Within ML-r2SCAN meta-GGA, Nb4GaTe5 (space group C2/m) is found to have a plasma frequency ω_p of 1.90 eV.
Within ML-r2SCAN with hybrid band edges, 4H-SiC covered by a-Si0.9Ta0.1O1.76N0.2 (remark: a learned potential made the glass; this method failed a lab check) is found to have a conduction-band offset ΔE_c (insulator minus the semiconductor) of 2.24 eV.
amorphous Ta32As27Zn9Te32 was studied in ML-r2SCAN+rVV10 (remark: a learned potential made the glass), where its density ρ equals 8.34 g cm⁻³.
Within ML-r2SCAN meta-GGA, Zn3HfTi2N6 (space group P3m1) is found to have a predicted energy band gap of 1.45 eV.
Within ML-r2SCAN with HSE06 band edges, the In_Cd defect in Cu2CdSiTeSe3 (space group Cm) (remark: further charges may be stable) is found to have a charge-state transition level (+/0) referenced to the VBM of 1.23 eV.
YAcN2 (space group Pna21) was studied in ML-r2SCAN meta-GGA, where its electron effective mass m* equals 0.41 m₀.
amorphous Mo55N23In11B11 was studied in ML-r2SCAN meta-GGA (remark: a learned potential made the glass; the modulus is about 15% above a fully relaxed glass's), where its E-modulus equals 165 GPa.
Within ML-r2SCAN+rVV10 with HSE06 band edges, Imma BaPbO3 (001) grown on P3121 Te (10-10) is found to have a barrier height for holes going from the film to the substrate of -1.52 eV.
Within ML-r2SCAN with HSE06 band edges, the N_O defect in Al4Ge3O12 (space group C2/m) (remark: further charges may be stable) is found to have a charge-state transition level (+/0) referenced to the VBM of 0.96 eV.
Within ML-r2SCAN+rVV10 with HSE06 band edges, monolayer GaSe on Ir(111) (remark: this method failed a lab check) is found to have an n-type barrier height of 1.01 eV.
Within ML-HSE06 hybrid DFT, Rb2CaF6 (space group P1) is found to have an electronic dielectric constant of 2.21.
amorphous (Ta2O5)0.408(TiO2)0.592 was studied in ML-r2SCAN+rVV10 (remark: a learned potential made the glass), where its density ρ equals 6.32 g cm⁻³.
Within ML-r2SCAN, quasi-harmonic to first order, Ga3TaN4 (space group P63/mmc) is found to have an average linear CTE at 300 K (r2SCAN) of 7.0 ppm/K.
HfS2 monolayer supported on In (001) was studied in ML-r2SCAN+rVV10 with HSE06 band edges (remark: this method failed a lab check), where its n-type barrier height equals 0.27 eV.
Zr22ScAs2P12 (space group P-3m1) was studied in ML-r2SCAN, quasi-harmonic to first order, where its average linear CTE at 300 K (r2SCAN) equals 8.0 ppm/K.
Li2VSbAs (space group C2/m) was studied in ML-r2SCAN+rVV10, where its predicted energy band gap equals 0.00 eV.
A (110) slab of Hf2OsIr (space group Fm-3m) was studied in ML-r2SCAN+rVV10, where its workfunction equals 4.45 eV.
Within ML-r2SCAN with HSE06's shift, MgO-doped HfO$_2$ glass (24 mol% MgO) (remark: a learned potential made the glass; this method failed a lab check) is found to have a predicted Tauc-plot optical bandgap of 5.56 eV.
K4Fe3Cl12 (space group C2/m) was studied in ML-r2SCAN+U, where its effective mass of a hole (m*_h) equals 12.3 m₀.
Within ML-r2SCAN+rVV10, K2PdBr6 (space group Fm-3m) is found to have a shear modulus μ of 9.2 GPa.
NaZnCr4S8 (space group F-43m) was studied in ML-r2SCAN meta-GGA, where its resistivity ρ at 300 K equals 130 uOhm cm.
The (11-20) surface of CdGa4As4S (space group R3m) (from the bulk band edges) was studied in ML-HSE06 hybrid DFT, where its E_vac − E_VBM equals 5.34 eV.
NaTaOCl4 (space group C2) was studied in ML-r2SCAN+rVV10, where its static ε_r equals 8.5.
amorphous Zr47Co34W10Ni9 (at.%) was studied in ML-r2SCAN meta-GGA (remark: a learned potential made the glass), where its formation energy E_f equals -0.03 eV/atom.
Within ML-r2SCAN+rVV10, Fm-3m TiC (100) covered by Pm-3m SrHg (111) (remark: this method failed a lab check) is found to have a work per unit area to separate the interface into two free surfaces of 1.38 J m-2.
BaFe2F8 (space group P-421m) was studied in ML-HSE06 hybrid DFT, where its electronic dielectric constant equals 2.43.
Pd (001) in contact with fluorite-structured CdF2 (111) was studied in ML-r2SCAN+rVV10 (remark: this method failed a lab check), where its reversible work per unit area to separate the interface into two free surfaces equals 0.86 J m-2.
Within ML-r2SCAN meta-GGA, calcium selenite (space group Pnma) (absolute temperature 300 K) is found to have a lattice thermal conductivity κ_l in the absence of isotopic disorder of 4.3 W m-1 K-1.
Within ML-RPBE, the (001) surface of Cu3TeSe6 (space group P21/m) is found to have a RPBE adsorption energy of OH of 0.92 eV.
Within ML-r2SCAN+rVV10, KPb4ScSe6 (space group I41/amd) (temperature: 300) is found to have an isotope-pure κ_ph at T = 300 K, averaged over directions (BTE, r2SCAN) of 1.00 W m-1 K-1.
Cs2BiGaGeSe3 (space group P-1) (temperature: 300) was studied in ML-r2SCAN meta-GGA, where its isotope-pure κ_ph at T = 300 K, averaged over directions (BTE, r2SCAN) equals 0.39 W m-1 K-1.
A (110) slab of NaSmP2S6 (space group P21/c) (from the bulk band edges) was studied in ML-r2SCAN meta-GGA (remark: 4f levels left out), where its E_vac − E_VBM equals 6.44 eV.